Estimated by a model fitted to DFT

Within ML-predicted r2SCAN, substitutional K on the N sublattice diffusing with a N vacancy in TiN in Fm-3m (rock-salt) is found to have a migration barrier of 3.41 eV.
Ba_C with a neighbouring V_C in rock-salt TaC was studied in surrogate r2SCAN, where its diffusion barrier equals 4.08 eV.
Within ML-estimated r2SCAN, Ar in interstitial configuration in charge state 0 in HfSiO4 in I41/amd (zircon-type) is found to have a kinetic barrier to long-range diffusion of 0.17 eV.
Within ML-estimated r2SCAN, Mo_int with charge +1 in zinc-blende BAs is found to have a migration barrier of 2.54 eV.
The +1 state of Hf interstitial in BeO (wurtzite) was studied in ML-estimated HSE06, where its activation energy for migration equals 1.8 eV.
Within ML-estimated r2SCAN, Cu-site Cr with an adjacent Cu vacancy in fcc Cu is found to have an activation energy for migration of 0.76 eV.
Ga in interstitial configuration in the 0 charge state in Si2N2O in Cmc21 (orthorhombic) was studied in surrogate r2SCAN, where its long-range migration barrier equals 0.72 eV.
Within ML-predicted r2SCAN, N migration by the interstitial mechanism in GaP in F-43m (zinc-blende, charge +1) is found to have a migration barrier of 1.46 eV.
Diffusion of interstitial vanadium in polar orthorhombic HfO2 in Pca21, no. 29 (charge state +3) was studied in ML-r2SCAN meta-GGA, where its migration barrier equals 2.53 eV.
Cl(i) in charge state -1 in MgO in Fm-3m (rock-salt) was studied in surrogate r2SCAN, where its migration energy equals 1.45 eV.
Within ML-predicted r2SCAN, the -1 state of the F interstitial in zinc-blende CdTe is found to have a migration barrier of 0.92 eV.
The -1 state of Ta_Al with a neighbouring V_Al in α-Al2O3 was studied in estimated r2SCAN, where its hopping barrier for long-range diffusion equals 2.74 eV.
Migration of interstitial In in WSe2 in P63/mmc (bulk 2H, charge +3) was studied in ML-estimated r2SCAN, where its migration barrier equals 1.38 eV.
Within ML-estimated HSE06, vacancy-assisted Ba on Ge sites (with V_Ge) with charge +2 in Ge (diamond-cubic) is found to have a rate-limiting migration barrier of 2.41 eV.
Substitutional Ni on the C sublattice diffusing with a C vacancy carrying total charge 0 in SiC (4H) was studied in ML-estimated HSE06, where its migration barrier equals 4.38 eV.
Within surrogate r2SCAN, interstitial Hf atoms [+4] in InGaAs2 in P-4m2 (ordered zinc-blende) is found to have a hopping barrier for long-range diffusion of 1.72 eV.